Estimated by a model fitted to DFT

| Compound | Theory | Remark | Result |
|---|---|---|---|
| Fm-3m ThP(100) on P-421c Pd4Se(001) | ML-estimated r2SCAN+rVV10 | - | work of separation (WoS) 3.17 J m⁻² |
| bcc Nb(100)/trigonal Ta₂C(01-11) interface | ML-estimated r2SCAN+rVV10 | - | work of separation (WoS) 4.09 J m⁻² |
| P63/mmc CaIn2P2(0001) on Fm-3m Rb2Te(111) | ML-estimated r2SCAN+rVV10 | - | work of separation (WoS) 0.56 J m⁻² |
| Pt3Sn(111) on Mo-ended Mo3Si(001) (A15 structure) | ML-estimated r2SCAN+rVV10 | this method has passed no lab check, and failed one on pairs that react | interfacial cleavage energy 3.6 J m⁻² |
| fluorite-type PtIn₂(110)/tetragonal Mn₂Au(103) interface | ML-estimated r2SCAN+rVV10 | - | work of separation (WoS) 2.29 J m⁻² |
| La(111)/Li-terminated LiAlO₂(101) stack | ML-estimated r2SCAN+rVV10 | this method failed a lab check: a work of adhesion's change between two substrates | interfacial cleavage energy 0.89 J m⁻² |
| Ca(001)/LaPO₄(010) stack | ML-estimated r2SCAN+rVV10 | this method failed a lab check: a work of adhesion's change between two substrates | interfacial cleavage energy 0.74 J m⁻² |
| orthorhombic Pd₃Te₂(110)/fluorite ThO₂(111) interface | ML-estimated r2SCAN+rVV10 | this method failed a lab check: work of separation | work of separation (WoS) 0.72 J m⁻² |
| rhombohedral HgIn(01-12)/NaCl-type NaH(100) interface | ML-estimated r2SCAN+rVV10 | this method failed a lab check: work of separation | work of separation (WoS) 0.46 J m⁻² |
| Bi(0001)/CeO₂(110) stack | ML-estimated r2SCAN+rVV10 | this method failed a lab check: a work of adhesion's change between two substrates | interfacial cleavage energy 0.47 J m⁻² |
| fcc Pb(111)/orthorhombic PbZrO₃(011) interface | ML-estimated r2SCAN+rVV10 | this method failed a lab check: work of separation | work of separation (WoS) 0.54 J m⁻² |
| rhombohedral Ni₃S₂(10-11)/monoclinic Ni₃Sn₄(100) interface | ML-estimated r2SCAN+rVV10 | - | work of separation (WoS) 2.14 J m⁻² |
| face-centered cubic Ni(100)/cubic MgTe₂(100) interface | ML-estimated r2SCAN+rVV10 | this method failed a lab check: work of separation | work of separation (WoS) 1.77 J m⁻² |
| cubic SiGe(110)/palmierite-type Ba₃V₂O₈(01-12) interface | ML-estimated r2SCAN+rVV10 | - | work of separation (WoS) 0.94 J m⁻² |
| cubic V₃Si(100)/cubic CsHgF₃(110) interface | ML-estimated r2SCAN+rVV10 | this method failed a lab check: work of separation | work of separation (WoS) 2.83 J m⁻² |
| hexagonal C(0001)/cubic NbN(100) interface | ML-estimated r2SCAN+rVV10 | - | work of separation (WoS) 0.6 J m⁻² |
| cubic MgPd(111)/cubic Laves phase ZrW₂(100) interface | ML-estimated r2SCAN+rVV10 | - | work of separation (WoS) 3.79 J m⁻² |
| Cmce CoGe2(110) on I-42d ZnCN2(110) | ML-estimated r2SCAN+rVV10 | this method failed a lab check: work of separation | work of separation (WoS) 0.84 J m⁻² |
| cubic Li₃Sb(110)/tetragonal CdSiAs₂(110) interface | ML-estimated r2SCAN+rVV10 | - | work of separation (WoS) 0.91 J m⁻² |
| perovskite Ti₃AlN(110)/hexagonal Co(0001) interface | ML-estimated r2SCAN+rVV10 | - | work of separation (WoS) 4.36 J m⁻² |
| cubic GaAs(100)/cubic BaTe(100) interface | ML-estimated r2SCAN+rVV10 | - | work of separation (WoS) 0.54 J m⁻² |
| fcc Pd(100)/hexagonal Ru(10-10) interface | ML-estimated r2SCAN+rVV10 | - | work of separation (WoS) 4.78 J m⁻² |
| Imma Ca3GeO(110) on P63/mmc Al5C3N(0001) | ML-estimated r2SCAN+rVV10 | - | work of separation (WoS) 1.13 J m⁻² |
| orthorhombic YSi(111)/cubic CaS(100) interface | ML-estimated r2SCAN+rVV10 | this method failed a lab check: work of separation | work of separation (WoS) 0.61 J m⁻² |
| F-43m BeTe(111)B on P-3m1 ThCu2P2(0001) | ML-estimated r2SCAN+rVV10 | - | work of separation (WoS) 1.07 J m⁻² |
| Fm-3m Co2FeAl(111) on Pnma ThSe2(101) | ML-estimated r2SCAN+rVV10 | this method failed a lab check: work of separation | work of separation (WoS) 1.99 J m⁻² |
| cubic TiRu(111)/NaCl-type TbTe(100) interface | ML-estimated r2SCAN+rVV10 | - | work of separation (WoS) 2.27 J m⁻² |
| orthorhombic Y₄C₅(010)/monoclinic TiS₃(101) interface | ML-estimated r2SCAN+rVV10 | this method failed a lab check: work of separation | work of separation (WoS) 2.41 J m⁻² |
| β-Ta₂N(0001)/bcc Mo(111) interface | ML-estimated r2SCAN+rVV10 | - | work of separation (WoS) 5.08 J m⁻² |
| orthorhombic antiperovskite Ca₃AsN(100)/cubic CaF₂(110) interface | ML-estimated r2SCAN+rVV10 | - | work of separation (WoS) 1.27 J m⁻² |
| cubic Ge(110)/perovskite YScO₃(100) interface | ML-estimated r2SCAN+rVV10 | - | work of separation (WoS) 1.27 J m⁻² |
| tetragonal ZrSiSe(001)/trigonal CaZn₂As₂(0001) interface | ML-estimated r2SCAN+rVV10 | this method failed a lab check: work of separation | work of separation (WoS) 0.5 J m⁻² |